crystal & space group & functional & universal anisotropy index \\
\hline
SrRe$_{12}$ & I4/mmm & ML-DFT (r2SCAN) & 0.5 \\
Sn$_{4}$Mn$_{3}$Bi & R$\bar{3}$m & ML-DFT (r2SCAN) & 0.8 \\
praseodymium niobate & C2/c & ML-DFT (r2SCAN) & 1.1 \\
Sr$_{2}$SbO$_{4}$ & I4/mmm & ML-DFT (r2SCAN) & 0.3 \\
Y$_{6}$B$_{2}$P & C2/m & ML-r²SCAN+rVV10 & 1.4 \\
MnRhPt$_{3}$ & Cmcm & ML-DFT (r2SCAN) & 0.4 \\
In$_{4}$Ir$_{2}$GaSn & P$\bar{4}$m2 & ML-DFT (r2SCAN) & 0.6 \\
SrZrPt$_{2}$Bi$_{2}$ & I$\bar{4}$2d & ML-DFT (r2SCAN) & 0.10 \\
SrCu2Se2 & Pnma & ML-DFT (r2SCAN) & 0.26 \\
Mo$_{16}$H$_{6}$CoN$_{10}$ & P2$_{1}$/c & ML-r²SCAN+rVV10 & 0.16 \\
NaNpTiO$_{6}$ & P$\bar{3}$1c & ML-DFT (r2SCAN) & 2.3 \\
Sr2LaMn2O7 & I4/mmm & ML-r²SCAN+U & 0.07 \\
Al$_{4}$GeAs$_{2}$Se$_{9}$O$_{2}$ & P4/nmm & ML-r²SCAN+rVV10 & 3 \\
Y$_{5}$SrSe$_{4}$ & Immm & ML-r²SCAN+rVV10 & 2.3 \\
CrRh$_{2}$Ge$_{8}$ & Immm & ML-DFT (r2SCAN) & 0.4 \\
ordered ScMg$_{0.5}$Zn$_{0.5}$ & P4/mmm & ML-DFT (r2SCAN) & 3 \\
ordered CdSe$_{0.25}$Te$_{0.75}$ & Pmn2$_{1}$ & ML-r²SCAN+rVV10 & 0.27 \\
Ca$_{8}$VZnCrNi$_{3}$ & Amm2 & ML-DFT (r2SCAN) & 0.4 \\
SrRu$_{5}$Sn$_{2}$ & Immm & ML-DFT (r2SCAN) & 0.9 \\
ordered W$_{0.25}$Mo$_{0.75}$SeO & Cc & ML-r²SCAN+rVV10 & 5 \\
CoSn$_{2}$Si$_{2}$ & C2/m & ML-DFT (r2SCAN) & 1.7 \\
ZrAlSiP & P4/nmm & ML-DFT (r2SCAN) & 0.7 \\
Hf2ZrCu6 & P6/mmm & ML-DFT (r2SCAN) & 0.4 \\
Cu2ZnB2O6 & P21 & ML-DFT (r2SCAN) & 4 \\
CrP$_{3}$O$_{10}$ & P$\bar{4}$m2 & ML-r²SCAN+U+rVV10 & 2.8 \\
Zr$_{6}$NiP$_{2}$ & P$\bar{6}$2m & ML-DFT (r2SCAN) & 0.10 \\
ErIrSi & Pnma & ML-DFT (r2SCAN) & 0.4 \\
ν-europium borate & - & ML-DFT (r2SCAN) & 1.6 \\
SrLa$_{4}$Mg$_{2}$Zn$_{15}$Rh$_{2}$ & P6/mmm & ML-DFT (r2SCAN) & 0.3 \\
NaBiSe$_{2}$ & R$\bar{3}$m & ML-r²SCAN+rVV10 & 0.5 \\
Pd$_{2}$PtAu$_{3}$ & P$\bar{1}$ & ML-DFT (r2SCAN) & 1.4 \\
SrFe2Sb & Pmmn & ML-r²SCAN+rVV10 & 1.6 \\